Within ML-r²SCAN+rVV10, La–Na–Si–P–O glass (11.9 at.% La, 11.1 at.% Na, 9.1 at.% Si, 7.5 at.% P and 60.4 at.% O) (remark: a learned potential made the glass) is found to have a per-atom formation energy of -3.06 eV/atom.
amorphous Co27B45Fe21Ga7 was studied in ML-r2SCAN (remark: a learned potential made the glass), where its per-atom formation energy equals -0.02 eV/atom.
Sn–Zr–Ge–Hf–O glass (12.7 at.% Sn, 9 at.% Zr, 6.3 at.% Ge, 5.3 at.% Hf and 66.7 at.% O) was studied in ML-r²SCAN+rVV10 (remark: a learned potential made the glass), where its per-atom formation energy equals -2.55 eV/atom.
Within ML-r²SCAN+rVV10, amorphous Sn81Y11Ga8 oxide (remark: a learned potential made the glass) is found to have a per-atom formation energy of -1.96 eV/atom.
Within ML-r²SCAN+rVV10, amorphous Sb16Ge3Te74S7 (remark: a learned potential made the glass) is found to have a per-atom formation energy of 0.05 eV/atom.
AsSbSeS glass (atomic ratio As:Sb:Se:S = 13:34:47:6) was studied in ML-r²SCAN+rVV10 (remark: a learned potential made the glass), where its per-atom formation energy equals -0.13 eV/atom.
Within ML-r²SCAN+rVV10, Mg–Nb–O–N glass (28.7 at.% Mg, 13.5 at.% Nb, 48.6 at.% O and 9.2 at.% N) (remark: a learned potential made the glass) is found to have a per-atom formation energy of -2.64 eV/atom.
glassy NiNbW (atomic ratio Ni:Nb:W = 70:22:8) was studied in ML-r2SCAN (remark: a learned potential made the glass), where its per-atom formation energy equals -0.04 eV/atom.
Within ML-r²SCAN+rVV10, InAsTeSe glass (atomic ratio In:As:Te:Se = 5:8:77:10) (remark: a learned potential made the glass) is found to have a per-atom formation energy of 0.05 eV/atom.
Within ML-r²SCAN+rVV10, P–Sr–Ti–O glass (20 at.% P, 8.2 at.% Sr, 4.6 at.% Ti and 67.3 at.% O) (remark: a learned potential made the glass) is found to have a per-atom formation energy of -2.82 eV/atom.
Within ML-r²SCAN+rVV10, GePTeSe glass (atomic ratio Ge:P:Te:Se = 23:26:21:30) (remark: a learned potential made the glass) is found to have a per-atom formation energy of 0.01 eV/atom.
Within ML-r²SCAN+rVV10, amorphous Sn58Ti25Mo17 oxide (remark: a learned potential made the glass) is found to have a per-atom formation energy of -2.22 eV/atom.
Within ML-r²SCAN+rVV10, amorphous Si56Co25Ti10Hf9 oxide (remark: a learned potential made the glass) is found to have a per-atom formation energy of -2.85 eV/atom.
amorphous Ba57Si17La14Zr12 oxide was studied in ML-r²SCAN+rVV10 (remark: a learned potential made the glass), where its per-atom formation energy equals -3.30 eV/atom.
Within ML-r2SCAN, amorphous Co56B27Ba17 (remark: a learned potential made the glass) is found to have a per-atom formation energy of 0.01 eV/atom.
Si–Sn–W–O glass (13.3 at.% Si, 13.3 at.% Sn, 5.1 at.% W and 68.4 at.% O) was studied in ML-r²SCAN+rVV10 (remark: a learned potential made the glass), where its per-atom formation energy equals -2.27 eV/atom.
Within ML-r²SCAN+rVV10, Ta–Mg–O glass (26.3 at.% Ta, 3.9 at.% Mg and 69.7 at.% O) (remark: a learned potential made the glass) is found to have a per-atom formation energy of -3.03 eV/atom.
Within ML-r2SCAN, glassy FeCoP (atomic ratio Fe:Co:P = 66:20:14) (remark: a learned potential made the glass) is found to have a per-atom formation energy of -0.06 eV/atom.
Within ML-r2SCAN, amorphous Cu61B21Ti18 (remark: a learned potential made the glass) is found to have a per-atom formation energy of -0.07 eV/atom.
amorphous Ge30As17S27Se26 was studied in ML-r²SCAN+rVV10 (remark: a learned potential made the glass), where its per-atom formation energy equals -0.15 eV/atom.
Within ML-r²SCAN+rVV10, amorphous Ba54Ga31La15 oxide (remark: a learned potential made the glass) is found to have a per-atom formation energy of -2.83 eV/atom.
Si–La–Ca–O–N glass (23.6 at.% Si, 9.4 at.% La, 4.5 at.% Ca, 56.3 at.% O and 6.3 at.% N) was studied in ML-r²SCAN+rVV10 (remark: a learned potential made the glass), where its per-atom formation energy equals -3.05 eV/atom.
amorphous Si69Y23Sr8 oxide was studied in ML-r²SCAN+rVV10 (remark: a learned potential made the glass), where its per-atom formation energy equals -3.22 eV/atom.
AgAlBS glass (atomic ratio Ag:Al:B:S = 26:10:5:59) was studied in ML-r²SCAN+rVV10 (remark: a learned potential made the glass), where its per-atom formation energy equals -0.35 eV/atom.
Within ML-r²SCAN+rVV10, amorphous Ge45Si30Sc25 oxynitride with 43% N (remark: a learned potential made the glass) is found to have a per-atom formation energy of -1.84 eV/atom.
amorphous Sb19Ge7Se74 was studied in ML-r²SCAN+rVV10 (remark: a learned potential made the glass), where its per-atom formation energy equals -0.09 eV/atom.
Within ML-r²SCAN+rVV10, amorphous S86Ta14 oxynitride with 40% N (remark: a learned potential made the glass) is found to have a per-atom formation energy of -1.28 eV/atom.
Hf–Al–Sr–O–N glass (28.1 at.% Hf, 8.8 at.% Al, 3.2 at.% Sr, 34.1 at.% O and 25.7 at.% N) was studied in ML-r²SCAN+rVV10 (remark: a learned potential made the glass), where its per-atom formation energy equals -2.71 eV/atom.
amorphous In49Si27Mo24 oxide was studied in ML-r²SCAN+rVV10 (remark: a learned potential made the glass), where its per-atom formation energy equals -2.26 eV/atom.
amorphous Fe57B20C13Co10 was studied in ML-r2SCAN (remark: a learned potential made the glass), where its per-atom formation energy equals 0.12 eV/atom.
Within ML-r²SCAN+rVV10, GaNH glass (atomic ratio Ga:N:H = 28:25:47, 2.175 g/cc) (remark: a learned potential made the glass) is found to have a per-atom formation energy of -0.35 eV/atom.
Within ML-r²SCAN+rVV10, amorphous In65Zn23Zr12 oxide (remark: a learned potential made the glass) is found to have a per-atom formation energy of -1.99 eV/atom.